Hf4PdN2 (space group Cmcm); ML-r²SCAN; imaginary dielectric function ε$_{2}$ (interband only) at 5 eV: 7.75
RbPtTe (space group P213); ML-r²SCAN; imaginary dielectric function ε$_{2}$ (interband only) at 5 eV: 4.84
BiGa$_{2}$Ca (space group #11); ML-r2SCAN+rVV10; imaginary dielectric function ε$_{2}$ (interband only) at 5 eV: 5.83
ScPd2Cu3 (space group C2/c); ML-r²SCAN; imaginary dielectric function ε$_{2}$ (interband only) at 5 eV: 7.26